Formula, Symmetry, System, Method, Remark, Result
Re/Si(110) Schottky junction, -, -, ML-r2SCAN, -, areal energy density of the interface 0.93 J/m^2
Pd2RuZn, Fm-3m, (331) surface, ML-r2SCAN+rVV10, -, work function φ 4.81 eV
"ZnSnAs2(110)/cubic TaN(100) stack, fit 2", -, -, ML-r2SCAN+rVV10, this method failed a lab check, work of separation 1.38 J/m^2
non-crystalline ScO0.07N0.95, -, -, ML-r2SCAN+rVV10, a learned potential made the glass, ΔE_form -2.01 eV atom⁻¹
Mg4Ag5, "P63/mcm, hexagonal", -, "ML-r2SCAN, quasi-harmonic to first order", -, αV/3 at 300 K (r2SCAN) 19.8 ppm/°C
amorphous Hf51Ta26Y16Zr7 oxide, -, -, ML-r2SCAN, a learned potential made the glass, ε(0) 19.7
InAs0.75Sb0.25/Al0.9375Ga0.0625As0.3125Sb0.6875 (substrate: GaSb(001)), -, -, ML-HSE06 + SOC, this method failed a lab check, valence band offset (first layer relative to the second layer) 0.16 eV
Cu2GeI4, "P-3m1, trigonal", -, ML-r2SCANh, -, ΔEf -0.27 eV atom⁻¹
non-crystalline Si0.57Al0.43O0.89N0.6, -, -, ML-r2SCAN with HSE06's shift, a learned potential made the glass; this method failed a lab check, predicted optical band gap Eg from the Tauc plot 5.27 eV
Zn0.3125Cd0.6875Se/In0.625Al0.375As (substrate: GaSb(001)), -, -, ML-HSE06 + SOC, this method failed a lab check, conduction band offset (second layer relative to the first layer) 0.09 eV
SiH4Te, Amm2, -, ML-r2SCAN+rVV10, -, predicted band gap Eg 2.49 eV
ScNbO4(010)/Te2O5(001) stack, -, -, ML-r2SCAN+rVV10, this method failed a lab check, work of separation 1.18 J/m^2
ZrSiS(001)/ZnWO4(010) stack, -, -, ML-r2SCAN+rVV10, this method failed a lab check, work of separation 0.47 J/m^2
Sm2Pt2PbO9, "P-1, triclinic", -, "ML-r2SCAN+rVV10, without spin-orbit coupling, over all directions", -, electron effective mass 1.22 m_0
ScRuPtP2, "I-4m2, tetragonal", -, ML-r2SCAN, -, predicted band gap Eg 0.00 eV
Li4CaBi2, "R-3m, rhombohedral", vacant Bi site (VBi), ML-r2SCAN with HSE06 band edges, further charges may be stable, (+/0) charge transition level above the VBM 0.79 eV
Ca2Rh2Sn, "Immm, orthorhombic", (121) surface plane, ML-r2SCAN, -, work function φ 3.40 eV
"non-crystalline HfO2–SiO2–ZrO2 (45 mol% HfO2, 33 mol% SiO2, 22 mol% ZrO2)", -, -, ML-r2SCAN with HSE06's shift, a learned potential made the glass; this method failed a lab check, predicted optical band gap Eg from the Tauc plot 5.56 eV
BiCrSe2, "P2/c, monoclinic", -, "ML-r2SCAN+rVV10, quasi-harmonic to first order", -, αV/3 at 300 K (r2SCAN) 11.7 ppm/°C
Ca2Pt, "R-3m, rhombohedral", -, ML-r2SCAN, -, compression modulus 33.4 GPa
non-crystalline ZnO-In2O3-Ga2O3 (molar ratio 71:14.8:14.2), -, -, ML-r2SCAN+rVV10, a learned potential made the glass, mass density ρm 5.83 g/cm³
In(101) on a MgSiN2(010) substrate, -, -, ML-r2SCAN+rVV10, this method failed a lab check, work of separation 0.95 J/m^2
HfPd6Au2, "P42/mnm, tetragonal", -, ML-r2SCAN, -, intraband plasma frequency 4.08 eV
CdBr2(0001) on a hexagonal MoTe2(0001) substrate, -, -, ML-r2SCAN+rVV10 with HSE06 band edges, -, valence band offset (film relative to the substrate) -2.75 eV
Ti2Nb2C3, C2/m, (201) surface, ML-r2SCAN, -, surface energy per unit area 2.53 J/m^2
BaCu3Co4O12, "Im-3, cubic", "cobalt–copper anti-site defect pair, charge: 0", ML-r2SCAN+U, -, site-exchange energy for two neighboring atoms 0.41 eV
TiO2(101) [I41/amd] contacted by NiSi(111), -, -, ML-r2SCAN+rVV10 with HSE06 band edges, this method failed a lab check, ΦBn 0.16 eV
ScPtSb(110) contacted by TiSi2(010) [Cmcm], -, -, ML-r2SCAN+rVV10 with HSE06 band edges, this method failed a lab check, ΦBn 0.84 eV
"HfO2–crystalline MoPt interface, interfacial oxygen 4.5 nm⁻²", -, -, ML-r2SCAN, a learned potential made the glass; this method failed a lab check, effective work function (EWF) 5.02 eV
Cu2GaAlO4, P-3m1, "Si on Al's site, in the growth that favours it most", ML-r2SCAN with HSE06 band edges, further charges may be stable, formation energy with the Fermi level at midgap 1.83 eV
Pm-3m SrTl(110) on Pnma Sr3GeO(010), -, -, ML-r2SCAN+rVV10 with HSE06 band edges, this method failed a lab check, ΦBn 0.68 eV
Li6FeSe2N2, "C2/c, monoclinic", -, ML-r2SCAN, -, electronic dielectric constant 6.36